Surrogate-model predictions

HfZrO4 (Pc), complex of calcium replacing a zirconium atom and yttrium on the hafnium site, an ordered alloy
functional: ML-HSE06
binding energy evaluated at mid-gap: -0.28 eV

periclase (MgO), Cd on the Mg sublattice with the B-on-Mg substitution as its nearest neighbour
functional: ML-HSE06
Fermi-level-dependent binding energy at the valence band's top: 0.17 eV

w-AlN, As-on-N substitution and Hf at a site normally held by Al side by side
functional: ML-estimated HSE06
charge-neutral pair binding energy: 0.42 eV

HfO2 (Pca21), nearest-neighbor pair of substitutional Si on the Hf sublattice and P in place of one Hf atom
functional: estimated HSE06
remark: shallow levels aren't counted
thermodynamic +1/-1 level above the valence band: 4.22 eV

β-Si3N4, nearest-neighbor pair of Zn substituting for Si and C on the N site
functional: surrogate HSE06
complex binding energy, C_N(+1) + Zn_Si(-1) → C_N–Zn_Si(0): 1.59 eV

3C-SiC (F-43m), extra, interstitial Be atom next to a Na_i interstitial
functional: ML-HSE06
association energy for Be_i(+2) + Na_i(+1) → Be_i–Na_i(+3): -0.75 eV

rhombohedral LaAlO3, C occupying one La site immediately neighbouring one Ca atom in place of a host La atom
functional: surrogate HSE06
energy lowering upon pairing, C_La(-3) + Ca_La(-1) → C_La–Ca_La(-4): -0.08 eV

α-quartz GeO₂ (P3₁21), vanadium diffusing interstitially, 5+ charge state
functional: ML-r2SCAN
migration barrier: 1.24 eV

cubic ZnTe, Be on the Zn sublattice and a single Zn vacancy on neighbouring sites
functional: ML-estimated HSE06
binding energy (positive if they attract) (Be_Zn(0) + v_Zn(-1) → Be_Zn–v_Zn(-1)): 0.13 eV

fluorite CaF2, Se at a site normally held by F as a nearest neighbour of an interstitial Cr atom
functional: estimated HSE06
remark: shallow levels aren't counted
E(0/-1) − E_VBM: 6.98 eV

monoclinic ZrO2, substitutional C on the O site directly beside a single Fe interstitial
functional: estimated HSE06
remark: shallow levels aren't counted
ε(+5/+4) above the valence band maximum: 2.27 eV

Al2O3 (R-3c), W on interstitial sites with charge +3, corundum
functional: ML-estimated r2SCAN
long-range migration barrier: 3.56 eV

β-Ga2O3, complex of a Cd atom occupying a Ga site and Ge on the Ga site
functional: ML-estimated HSE06
reaction energy gain for Cd_Ga(-1) + Ge_Ga(+1) → Cd_Ga–Ge_Ga(0): 0.52 eV

InP (F-43m), substitutional Ni on the In sublattice diffusing with a In vacancy with charge -2, zinc-blende
functional: estimated HSE06
migration barrier: 1.99 eV

diamond cubic Si (Fd-3m), one Fe atom in an interstitial position and the Si interstitial on neighbouring sites
functional: ML-estimated HSE06
binding energy (positive if they attract) (between neutral defects): 1.55 eV

wurtzite GaN (P63mc), F substituting for N next to interstitial Ni
functional: ML-estimated HSE06
complex binding energy, F_N(+2) + Ni_i(+1) → F_N–Ni_i(+3): -1.18 eV

Si2N2O (Cmc21), Cl_N-V_N pair [-1], orthorhombic
functional: estimated r2SCAN
migration energy: 4.73 eV

2H-WSe2 (P63/mmc), Sn_W-Te_Se complex
functional: estimated HSE06
remark: shallow levels aren't counted
transition level above valence band (-1/-2): 0.72 eV

bixbyite In2O3, Lu-on-In substitution and a single Cu atom replacing In on neighbouring sites
functional: estimated HSE06
neutral-state association energy: 0.13 eV

bulk hexagonal BN, Re substituting for B adjacent to the Sn_B substitutional defect
functional: surrogate HSE06
charge-conserving binding energy for Re_B(+1) + Sn_B(+1) → Re_B–Sn_B(+2): -0.41 eV

diamond, 1NN complex of interstitial C with the Pt_C substitutional defect
functional: ML-predicted HSE06
remark: shallow levels aren't counted
distance of the +2/+1 level below the conduction band: 4.93 eV

cassiterite (tin dioxide), interstitial vanadium atom next to a Ga dopant on a Sn site
functional: ML-predicted HSE06
remark: shallow levels aren't counted
transition level above valence band (+1/0): 2.79 eV

bulk 2H-WS2, F on S's site next to O on S's site
functional: surrogate HSE06
binding energy (Fermi level at mid-gap): 0.33 eV

bulk 2H-MoS2, interstitial Mn beside an extra, interstitial Li atom
functional: surrogate HSE06
stabilization energy of the pair in Li_i(+1) + Mn_i(+1) → Li_i–Mn_i(+2): -0.21 eV